A fitted model's guesses (not calculations):

- In0.5625Al0.4375As/ZnS0.25Te0.75 heterojunction, coherently strained to (001)-oriented InP: ML-HSE06 + SOC (remark: this method failed a lab check) ΔEc (ZnS0.25Te0.75 relative to In0.5625Al0.4375As) 0.54 eV
- In0.875Al0.125P/In0.5625Al0.4375As heterojunction, coherently strained to (110)-oriented Ge: ML-HSE06 + SOC (remark: this method failed a lab check) ΔEv (In0.875Al0.125P relative to In0.5625Al0.4375As) -0.36 eV
- film of tetragonal TiAl(101) on tetragonal Ca4Bi2O(001): ML-r2SCAN+rVV10 with HSE06 band edges (remark: this method failed a lab check) barrier height ΦBn 0.40 eV
- Ca3Hf3WN8 (R-3m): ML-DFT-r2SCAN bulk modulus K 173 GPa
- film of Pt3Sn(111) on BeAl2O4(100): ML-r2SCAN+rVV10 with HSE06 band edges barrier height ΦBn 5.57 eV
- Sc3NiRh2Zn3 (P-62m): ML-DFT-r2SCAN G 34.3 GPa
- Ti2B (I41/amd), neutral B vacancy, B-rich: ML-DFT-PBEsol energy of formation 2.94 eV
- BaAu2Sc2O7 (P4_2/mnm), at 300 K: ML-DFT-r2SCAN κ_lat without phonon-isotope scattering 6.0 W/(m K)
- Ca11MoC24 (Pm): ML-r2SCAN, quasi-harmonic to first order mean linear thermal expansion coefficient at room temperature from r2SCAN 9.1 ×10⁻⁶ K⁻¹
- amorphous Si48Al36Mg16 oxide: an ML model of a learned potential volumetric mass density 2.51 g/cm^3
- amorphous As78B14Ge8 oxynitride with 9% N: ML-r2SCAN with HSE06's shift (remark: a learned potential made the glass; this method failed a lab check) predicted Tauc gap 4.27 eV
- a-Sn–Hf–Zn–O (17 at.% Sn, 15 at.% Hf, 2 at.% Zn and 66 at.% O): ML-r2SCAN+rVV10 (remark: a learned potential made the glass) volumetric mass density 7.81 g/cm^3
- K0.5Na0.5SbO3/SrTi0.75Ge0.25O3 heterojunction, coherently strained to (001)-oriented BiScO3: an ML model of a dielectric-dependent hybrid + SOC (remark: this method failed a lab check) ΔEv (K0.5Na0.5SbO3 relative to SrTi0.75Ge0.25O3) -0.68 eV
- AlP0.6875Sb0.3125/In0.125Ga0.875As heterojunction, coherently strained to (001)-oriented GaAs0.5P0.5: ML-HSE06 + SOC (remark: this method failed a lab check) ΔEv (AlP0.6875Sb0.3125 relative to In0.125Ga0.875As) -0.19 eV
- Cs3UInCl3 (R-3): ML-DFT-HSE06 predicted band-gap energy 0.84 eV
- Ti3Pd5 on CdS(0001): ML-DFT-r2SCAN interfacial energy -0.08 J/m2
- Y3V3Zn6Fe6Ag5 (P3m1): ML-DFT-r2SCAN bare plasma frequency ωpl 2.40 eV
- Zr5Ge3 on GaP(001): ML-r2SCAN with HSE06 band edges (remark: this method failed a lab check) barrier height ΦBn 1.07 eV
- NiPt2(0001) surface (P-3m1): ML-DFT-r2SCAN surface energy 1.17 J/m2
- Co13Ni8Pt8 (F-43m): ML-DFT-r2SCAN bare plasma frequency ωpl 4.42 eV
- single-layer ZrSe2 on a Tl(0001) electrode: ML-r2SCAN+rVV10 work of adhesion W_adh for rigid separation 0.62 J/m2
- NpSe2ICl (P-1): ML-r2SCAN+rVV10 electron effective mass m* 11.6 m_0
- Ca2Mn(OH)6 (P2_1/c): ML-HSE06, on the structure from r2SCAN+U high-frequency relative permittivity 2.80
- Bi2B3Pt4O15(311) surface (Cmc2_1): ML-r2SCAN+rVV10 surface energy 1.25 J/m2